Machine-learning estimates, not calculations

ML-estimated r2SCAN+rVV10 run on P6_3/mmc Os (10-11) on top of P-1 HfZrO4 (001) [baddeleyite (001)] (remark: this method failed a lab check: work of separation) finished: work of separation per unit area = 2.1 J/m^2
ML-estimated r2SCAN+rVV10 run on F-43m BAs (111)A on top of Fm-3m CaF2 (111) finished: work of separation per unit area = 0.36 J/m^2
ML-estimated r2SCAN+rVV10 run on Fm-3m Ir (110) on top of Cmce CoGe2 (201) finished: work of separation per unit area = 4.53 J/m^2
ML-estimated r2SCAN+rVV10 run on Pm-3m Fe4N (110) on top of Fd-3m SrPd2 (100) finished: work of separation per unit area = 2.59 J/m^2
ML-estimated r2SCAN+rVV10 run on R-3m NaN3(01-12) on I4/mmm BaO2(001) finished: work of separation per unit area = 0.38 J/m^2
ML-estimated r2SCAN+rVV10 run on P63/mmc Ti(10-11) on Cmcm YSi(001) finished: work of separation per unit area = 2.92 J/m^2
ML-estimated r2SCAN+rVV10 run on Pm-3m LaZn (110) on top of Pm-3m TiRu (111) finished: work of separation per unit area = 3.55 J/m^2
ML-estimated r2SCAN+rVV10 run on Fm-3m HoTe(100) on P63/mmc Ru2B3(10-11) finished: work of separation per unit area = 2.29 J/m^2
ML-estimated r2SCAN+rVV10 run on Pm-3m YZn(100) on Pnnm Pd2B(010) finished: work of separation per unit area = 3.42 J/m^2
ML-estimated r2SCAN+rVV10 run on Pm-3m CuAu3 (111) on top of P-3m1 BaMg2Sb2 (0001) (remark: this method failed a lab check: work of separation) finished: work of separation per unit area = 1.33 J/m^2
ML-estimated r2SCAN+rVV10 run on Fm-3m K2PtCl6(110) on P4mm BaTiO3(110) finished: work of separation per unit area = 0.38 J/m^2
ML-estimated r2SCAN+rVV10 run on Pnma Ba3GeO (010) on top of P6_3mc ZnO (11-20) finished: work of separation per unit area = 1.13 J/m^2
ML-estimated r2SCAN+rVV10 run on P3_121 Se (10-10) on top of Cmcm DyCl3 (001) finished: work of separation per unit area = 0.12 J/m^2
ML-estimated r2SCAN+rVV10 run on I4_1/amd YSi2 (103) on top of Pm-3m HfRu (110) finished: work of separation per unit area = 3.13 J/m^2
ML-estimated r2SCAN+rVV10 run on Be (0001)/MnP-type PdSi (111) interface (remark: this method has passed no lab check, and failed one on pairs that react) finished: interface separation energy = 2.34 J/m^2
ML-estimated r2SCAN+rVV10 run on Pm-3m YMg (111) on top of Imm2 SrSi6N8 (010) (remark: this method failed a lab check: work of separation) finished: work of separation per unit area = 2.31 J/m^2